Machine-learning estimates, not calculations

Calculations on a film of α2-Ti$_3$Al(0001) on tetragonal Ta$_2$Ni(110) with estimated r2SCAN+rVV10 yield an interfacial work of separation of 5.04 J m-2.
With estimated r2SCAN+rVV10, we obtain for La(111) on RuB$_2$(210) (remark: this method has passed no lab check, and failed one on pairs that react) an interfacial work of separation of 3.03 J m-2.
Calculations on a film of cubic SrTl(100) on cubic Mg$_2$Sn(111) with estimated r2SCAN+rVV10 (remark: this method failed a lab check: work of separation) yield an interfacial work of separation of 1.15 J m-2.
With estimated r2SCAN+rVV10, we obtain for a film of tetragonal TiAl$_3$(101) on orthorhombic MoO$_3$(100) (remark: this method failed a lab check: work of separation) an interfacial work of separation of 2.88 J m-2.
Calculations on a film of cubic LaNi$_2$(100) on orthorhombic SrNbO$_3$(010) with estimated r2SCAN+rVV10 yield an interfacial work of separation of 2.18 J m-2.
Calculations on a film of hexagonal NbSe$_2$(0001) on orthorhombic ZrSi(001) with estimated r2SCAN+rVV10 yield an interfacial work of separation of 1.44 J m-2.
Calculations on Im-3m V(110) on P42/mnm MgF2(110) with estimated r2SCAN+rVV10 (remark: this method failed a lab check: work of separation) yield an interfacial work of separation of 0.93 J m-2.
Calculations on Pm-3m SrHg(110) on P-6m2 LiPd(10-10) with estimated r2SCAN+rVV10 yield an interfacial work of separation of 2.43 J m-2.
Calculations on a film of cubic InSb(110) on orthorhombic BaZnOS(110) with estimated r2SCAN+rVV10 yield an interfacial work of separation of 0.9 J m-2.
Calculations on a film of tetragonal Ta$_4$N$_5$(100) on body-centered tetragonal In(101) with estimated r2SCAN+rVV10 yield an interfacial work of separation of 1.62 J m-2.
Calculations on Fm-3m TbN(100) on P-4m2 AlGaAs2(001) [zincblende (100)] with estimated r2SCAN+rVV10 yield an interfacial work of separation of 1.17 J m-2.
Calculations on a film of cubic FeRh(100) on bcc Ta(111) with estimated r2SCAN+rVV10 yield an interfacial work of separation of 4.76 J m-2.
With estimated r2SCAN+rVV10, we obtain for a film of L12 ScRh$_3$(110) on α-Pt$_2$Si(112) an interfacial work of separation of 4.32 J m-2.
With estimated r2SCAN+rVV10, we obtain for a film of cubic YSb(100) on orthorhombic GeAsSe(001) (remark: this method failed a lab check: work of separation) an interfacial work of separation of 0.37 J m-2.
With estimated r2SCAN+rVV10, we obtain for a film of hexagonal Ti(0001) on WC-type ZrTe(11-20) an interfacial work of separation of 2.78 J m-2.
Calculations on a film of C15 YPt$_2$(110) on orthorhombic BaSiO$_3$(001) with estimated r2SCAN+rVV10 (remark: this method failed a lab check: work of separation) yield an interfacial work of separation of 0.92 J m-2.
Calculations on a film of orthorhombic Pd$_3$B(110) on cubic InSb(110) with estimated r2SCAN+rVV10 (remark: this method failed a lab check: work of separation) yield an interfacial work of separation of 2 J m-2.
With estimated r2SCAN+rVV10, we obtain for a film of tetragonal CuGaS$_2$(110) on monoclinic HfSe$_3$(001) an interfacial work of separation of 0.37 J m-2.
With estimated r2SCAN+rVV10, we obtain for Cmcm SrSn(111) on P4/mmm MnIr(112) an interfacial work of separation of 2.48 J m-2.
Calculations on a film of cubic SnTe(110) on tetragonal La$_2$O$_2$Te(103) with estimated r2SCAN+rVV10 yield an interfacial work of separation of 0.59 J m-2.
Calculations on Ir(001) on LiCl(001) with estimated r2SCAN+rVV10 (remark: this method failed a lab check: a work of adhesion's change between two substrates) yield an interfacial work of separation of 0.49 J m-2.
Calculations on Fm-3m Cu(111) on P-3m1 BaMg2Bi2(0001) with estimated r2SCAN+rVV10 (remark: this method failed a lab check: work of separation) yield an interfacial work of separation of 1.46 J m-2.
Calculations on a film of L10 MnPt(110) on tetragonal PdSe(100) with estimated r2SCAN+rVV10 (remark: this method failed a lab check: work of separation) yield an interfacial work of separation of 2.29 J m-2.
Calculations on a film of orthorhombic Zr$_3$AlN(001) on β-WP$_2$(021) with estimated r2SCAN+rVV10 yield an interfacial work of separation of 3 J m-2.
Calculations on a film of orthorhombic Pd$_2$B(101) on trigonal Si$_3$N$_4$(10-10) with estimated r2SCAN+rVV10 (remark: this method failed a lab check: work of separation) yield an interfacial work of separation of 2.15 J m-2.
Calculations on a film of hexagonal WN(0001) on tetragonal FePt(100) with estimated r2SCAN+rVV10 yield an interfacial work of separation of 5.49 J m-2.
Calculations on I-43d Y2C3(100) on I41/a BaMoO4(001) with estimated r2SCAN+rVV10 (remark: this method failed a lab check: work of separation) yield an interfacial work of separation of 1.47 J m-2.
With estimated r2SCAN+rVV10, we obtain for a film of tetragonal HfH$_2$(101) on α-MoB(001) an interfacial work of separation of 3.46 J m-2.
With estimated r2SCAN+rVV10, we obtain for a film of cubic Yb(110) on cubic ZrRu(110) an interfacial work of separation of 2.21 J m-2.
With estimated r2SCAN+rVV10, we obtain for a film of cubic YZn(100) on orthorhombic Ca$_2$Si(011) (remark: this method failed a lab check: work of separation) an interfacial work of separation of 1.64 J m-2.
With estimated r2SCAN+rVV10, we obtain for Mo(110) on InTaO$_4$(−111) (remark: this method failed a lab check: a work of adhesion's change between two substrates) an interfacial work of separation of 2.04 J m-2.
With estimated r2SCAN+rVV10, we obtain for Pd(001) on BaO-terminated BaSnO$_3$(001) (remark: this method failed a lab check: a work of adhesion's change between two substrates) an interfacial work of separation of 1.01 J m-2.